Properties predicted by machine learning for real and hypothetical materials (not calculations):

According to ML-r2SCAN+rVV10, the (1 0 1) surface of zinc germanium arsenide (ZnGeAs2) [I-42d, No. 122] (from the bulk band edges) has an ionization energy of 4.60 eV.

At the ML-DFT-r2SCAN level, Zn2CuRu2Rh3 [P4/mmm] shows a bulk modulus of 219 GPa.

According to ML-r2SCAN+rVV10, ordered Cs1.5Li0.5MgBr4 [P-3m1, No. 164] has a mean electron effective mass of 0.37 m_e.

According to ML-DFT-r2SCAN, a neutral Te vacancy in Mn2TeS [P-4m2] (Te-rich) has a formation energy of 3.15 eV.

According to ML-r2SCAN+D3, amorphous Ge33Ga14S41Te12 (remark: a learned potential made the glass) has a formation energy of -0.28 eV/atom.

According to ML-DFT-r2SCAN, the (2 2 1) surface of Cu6 Ga1 Zr1 [P4/mmm, No. 123] has a surface energy of 1.65 J/m2.

At the ML-DFT-HSE06 level, orthorhombic TmVO3 shows an electronic permittivity of 4.67.

At the ML-r2SCAN+rVV10 level, Ge4 Te6 Y13 Zn1 [Amm2, No. 38] shows a bulk modulus of 70 GPa.

At the ML-DFT-r2SCAN level, the (1 2 1) surface of orthorhombic perovskite yttrium cobaltite (from the bulk band edges) shows an ionization energy of 6.45 eV.

At the ML-r2SCAN+U level, Pb6SOF10 [C2] (at 300 K) shows an isotopically pure lattice thermal conductivity of 0.63 W/(m K).

According to ML-DFT-HSE06, Li replacing Zn (Li_Zn) in ordered Mg0.125Zn0.875Se [F-43m, No. 216] (remark: further charges may be stable) has a transition level above valence band (0/-1) of 0.12 eV.

At the ML-DFT-r2SCAN level, the (1 0 0) surface of Hf1 Ir2 Sr1 Zr1 [I-4m2, No. 119] shows a work function of 3.17 eV.

At the ML-DFT-r2SCAN level, a dilute Cr impurity in zirconium (Zr) [P6_3/mmc, No. 194] shows a heat of solution from its element of 0.77 eV.

At the ML-r2SCAN+rVV10 level, Ca1 Mg1 S1 Te1 [R3m, No. 160] shows a bulk modulus of 51.7 GPa.

According to ML-DFT-r2SCAN, amorphous SiO2/HfO2 with an oxide layer of 75% Tb and 25% Ce (remark: a learned potential made the glass; this method failed a lab check; the HfO2 is largely crystalline) has a threshold shift of -0.453 V.

According to ML-r2SCAN+rVV10, tetragonal NbPd3(112)/monoclinic As2Te3(100) (remark: this method failed a lab check) has a work of separation of 1.69 J/m².

At the ML-DFT-HSE06 level, the (10-1) surface of Ca2MgScAlSiO8 [P21/m] (from the bulk band edges) shows an ionization energy of 6.85 eV.

According to ML-HSE06+D3, Cd4 Mg12 Se1 Te16 Zn1 [Fmm2, No. 42] has a predicted band gap of 2.63 eV.

At the ML-HSE06 on a learned potential's paths level, migration of the Cs interstitial in Cs1 Er1 S2 [P6_3/mmc, No. 194] (ion charge: 1, path: the easiest) shows a migration barrier of 0.16 eV.

At the ML-r2SCAN+U level, Li4Ni3Sn2Sb3O16 [Cm] shows a predicted band gap of 0.60 eV.

According to ML-DFT-r2SCAN, the (1 1 1) surface of Hf1 Hg2 [P4/nmm, No. 129] has a work function of 4.13 eV.

According to ML-r2SCAN, quasi-harmonic to first order, Co2AlSi [Fm-3m] has a mean linear thermal expansion at 300 K by r2SCAN of 9.4 10⁻⁶/K.

At the ML-DFT-HSE06 level, Ag4 Ge1 Mg1 O7 Ti1 [Cmc2_1, No. 36] shows a predicted band gap of 2.01 eV.

At the ML-HSE06+SOC level, an In0.6875Ga0.3125P/In0.1875Al0.8125As heterostructure, strained to InP (110) (remark: this method failed a lab check) shows a hole barrier from the first layer into the second of -0.03 eV.

At the ML-DFT-r2SCAN level, Zr3V8Si16Mo [P312] shows a bulk modulus of 179 GPa.

At the ML-DFT-r2SCAN level, the (1 1 0) surface of Co4 Er3 Hg9 Ir3 [Pm-3m, No. 221] shows a work function of 4.15 eV.

According to ML-r2SCAN+U, the (5-4-13) surface of NASICON-type MnTi4(PO4)6 has a surface energy of 0.93 J/m2.

According to an ML model of a dielectric-dependent hybrid+SOC, a Ba0.5Pb0.5Zr0.25Ti0.75O3/NaSbO3 heterostructure, strained to SrTiO3 (001) (remark: this method failed a lab check) has a hole barrier from the first layer into the second of 1.71 eV.

At the ML-r2SCAN+rVV10 level, the (0001) surface of C2 S1 Sb1 Zr4 [P-6m2, No. 187] shows a surface energy of 1.51 J/m2.

According to an ML model of a dielectric-dependent hybrid+SOC, a PbSn0.5Ti0.5O3/SrTiO3 heterostructure, strained to Sr0.5Pb0.5ZrO3 (001) (remark: this method failed a lab check) has an electron barrier from the first layer into the second of -0.28 eV.

According to ML-DFT-r2SCAN, the (2 1 1) surface of Au4 In1 Sr1 [F-43m, No. 216] has a surface energy of 0.77 J/m2.

According to ML-DFT-r2SCAN, the (0 1 0) surface of Cu2 Mg1 O2 [Pnma, No. 62] has an ionization energy of 4.20 eV.